Machine-learning estimates.

When CsCaZnS3 (C2/m) is calculated with ML-DD-RSH-CAM with spin-orbit coupling, the predicted band gap is 3.5 eV.